Estimates, from a fitted model

# ML-estimated volume modulus [GPa]; ML-estimated formation enthalpy per atom [eV/at.]; ML-estimated temperature of fusion [K]; ML-estimated Young's modulus [gigapascals]; ML-estimated volume per atom [Å³ per atom]
NH4As4O6F | 25.5 -1.1 559 35.7 12.31
BaAg2P4 | 44.8 -0.46 1106 49.5 22.1
KYAs2F14 | 17.4 -2.9 523 24.3 15.07
Dy5W3C8 | 191 -0.45 2621 257 13.77
Tl2Fe2Sb4Se9 | 28.5 -0.32 833 31.9 26.5
LaNi2PSn | 114 -0.9 1565 140 17.70
BaY2S4 | 65 -2.5 1970 83 25.4
Rb0.2K0.8F | 31.1 -2.9 1066 40.2 19.85